- tetragonal CuBS₂(103)/orthorhombic GeSe(100) heterostructure: ML-r2SCAN+rVV10 with HSE06 band edges valence offset (film less substrate) -0.61 eV
- orthorhombic MgB₄(001)/cubic BeSe(110) heterostructure: ML-r2SCAN+rVV10 with HSE06 band edges valence offset (film less substrate) 1.92 eV
- tetragonal ZrO₂(101)/orthorhombic Cu₂HgSiS₄(110) heterostructure: ML-r2SCAN+rVV10 with HSE06 band edges valence offset (film less substrate) -2.72 eV
- tetragonal Ga₂AsP(001) [zincblende (100)]/tetragonal Bi₂O₂Se(101) heterostructure: ML-r2SCAN+rVV10 with HSE06 band edges valence offset (film less substrate) 1.04 eV